{"formula": "cubic NbV2 intermetallic", "sg": "Fd-3m", "xc": "ML-r2SCAN meta-GGA", "resistivity ρ at 300 K [μΩ cm]": 90}